compound	space group	theory	shear modulus [GPa]
cubic Ag3Nb5Sb4Sr2	No. 221	ML-LDA	33.2
tetragonal AgGa3Pt4Y2	No. 115	ML-r2SCAN	25.9